## Gd₂Te₄O₁₅ (P1̄, no. 2), (010)-oriented surface
ML-r2SCAN results
position of filled surface states above the valence band edge: 0.465 eV

## Ba8Pd2Pt3 (C2/m)
ML-r2SCAN results
Young modulus: 23.0 GPa

## Lu₂RuO₅ (C2/m, no. 12)
ML-r2SCAN results
separation of the two highest valence bands in the VBM spin channel: 0.161 eV

## cubic La(111) deposited on MAX-phase Ti₂AlN(0001)
ML-r2SCAN+rVV10 results
contact potential difference V_CPD: -1.54 eV

## CaRhSi (P4/nmm, no. 129)
ML-r2SCAN results
wavelength of the reflectance dip: 427 nm

## Ca₇Zn₃Pd₂Rh₃ (Fmm2, no. 42)
ML-r2SCAN results
interband imaginary permittivity ε″ at 1.25 eV: 21.2

## AsTe₂ (P2₁/c, no. 14), V(As)
ML-r2SCAN with HSE06 band edges results
remark: further charges may be stable
(-1/0) CTL below the CBM: 0.55 eV

## Ba₅NiAu (C2/c, no. 15)
ML-r2SCAN results
reflectance at the dip: 42.6 %

## AgBiFeF₆ (P4₂nm, no. 102)
ML-r2SCAN results
separation of the two highest valence bands in the VBM spin channel: 0.003 eV

## Rb2AgNbS4 (Fddd)
ML-r2SCAN + spin-orbit coupling results
conduction band spin splitting parameter α_c: 0.0000 eV Å

## La₂YSn₃ (Immm, no. 71)
ML-r2SCAN+rVV10 results
wavelength of the reflectance dip: 526 nm

## Pr₅As₄Te (Immm, no. 71)
ML-r2SCAN results
atomic volume: 29.4 Å³/atom